# Properties predicted by machine learning for materials that may not exist (not simulated directly)

Task: estimate the ML-r2SCAN meta-GGA result for the (110) surface plane of monoclinic CaSe2O5 (calcium diselenite) [C2/c].
Answer: ionization potential (IP) 6.57 eV

Task: estimate the ML-r2SCAN meta-GGA result for hexagonal Mg2Sn3O8 (11-20) [P6_3mc].
Answer: ionization potential (IP) 6.85 eV

Q: What does ML-r2SCAN meta-GGA give for hexagonal Cd2BeO3 (11-22) [P6_3/mcm]?
A: The ionization potential (IP) is 5.46 eV.

Q: What does ML-r2SCAN meta-GGA give for rhombohedral MgHfSe3 (0001) [R-3]?
A: The ionization potential (IP) is 6.55 eV.

Task: estimate the ML-r2SCAN+rVV10 result for the (100) surface of Rb2Cd5Sb4 [Cmcm].
Answer: ionization potential (IP) 3.16 eV

Q: What does ML-r2SCAN+rVV10 give for orthorhombic SrPdO3 (013) [Pnma]?
A: The ionization potential (IP) is 5.71 eV.

Q: What does ML-r2SCAN meta-GGA give for cubic KBaGdWO6 (111) [F-43m]?
A: The ionization potential (IP) is 3.71 eV.

Task: estimate the ML-r2SCAN meta-GGA result for the (02-21) surface of YNbO4 [R-3c].
Answer: ionization potential (IP) 7.13 eV

Q: What does ML-r2SCAN meta-GGA give for triclinic LuO5 (010) [P-1]?
A: The ionization potential (IP) is 6.00 eV.

Task: estimate the ML-r2SCAN meta-GGA result for tetragonal Li2MgAl2O2N2 (121) [P4_2/m].
Answer: ionization potential (IP) 4.08 eV

Q: What does ML-r2SCAN meta-GGA give for the (010) surface of Ca8Ta6SiAg2O26 [P21/c]?
A: The ionization potential (IP) is 5.56 eV.

Q: What does ML-r2SCAN+rVV10 give for the (0001) surface of CdIn2As2Se [P3m1]?
A: The ionization potential (IP) is 5.27 eV.